Predictions of a model fitted to DFT

ML-r2SCAN+rVV10 gives the CuZn(110)–TaN-terminated ε-Fe2N-structured Ta<sub>2</sub>N(10−11) interface (remark: this method failed a lab check) an ideal work of separation (W<sub>sep</sub>) of 2.37 J/m^2.